Estimates for ideal, clean interfaces

When a film of LaSe(100) (Fm-3m) on Y2C3(100) (I-43d) is calculated with ML-predicted r2SCAN+rVV10, the work of separation (WoS) is 1.3 J/m^2. We ran ML-predicted r2SCAN+rVV10 on a film of Ba2ZrS4(001) (I4/mmm) on Bi2MgO6(100) (P42/mnm) and found that its work of separation (WoS) is 1.7 J/m^2. We ran ML-predicted r2SCAN+rVV10 on a film of Al2O3(11-23) (R-3c) on BiOF(001) (P4/nmm) and found that its work of separation (WoS) is 1.1 J/m^2. We ran ML-predicted r2SCAN+rVV10 on a film of NiAl(110) (Pm-3m) on FeNi3(110) (Pm-3m) and found that its work of separation (WoS) is 3.6 J/m^2. We ran ML-predicted r2SCAN+rVV10 on a film of Ba2Nb5O9(001) (P4/mmm) on ZrTe(10-10) (P-6m2) and found that its work of separation (WoS) is 1 J/m^2. When a film of Zr3Al3C5(0001) (P63/mmc) on RbLuO2(10-14) (R-3m) is calculated with ML-predicted r2SCAN+rVV10 (remark: this method failed a lab check: work of separation), the work of separation (WoS) is 0.9 J/m^2. When Pm-3m NbO(100) on Fd-3m MgAl2O4(100) is calculated with ML-predicted r2SCAN+rVV10 (remark: this method failed a lab check: work of separation), the work of separation (WoS) is 2.3 J/m^2. When an Al3Sc(111) coating on InTaO4(010) is calculated with ML-predicted r2SCAN+rVV10 (remark: this method failed a lab check: a work of adhesion's change between two substrates), the interfacial cleavage energy is 2 J/m^2. We ran ML-predicted r2SCAN+rVV10 on Fm-3m VH2(111) on Pnma BaCl2(001) (remark: this method failed a lab check: work of separation) and found that its work of separation (WoS) is 0.3 J/m^2. We ran ML-predicted r2SCAN+rVV10 on a film of Zn(10-10) (P63/mmc) on Al2O3(0001) (R-3c) (remark: this method failed a lab check: work of separation) and found that its work of separation (WoS) is 0.9 J/m^2. When Fd-3m Ge(111) on R-3m RbHoS2(0001) is calculated with ML-predicted r2SCAN+rVV10, the work of separation (WoS) is 0.3 J/m^2. We ran ML-predicted r2SCAN+rVV10 on a Ti(0001) coating on O-terminated PdCoO2(0001) (remark: this method has passed no lab check, and failed one on pairs that react) and found that its interfacial cleavage energy is 6.9 J/m^2.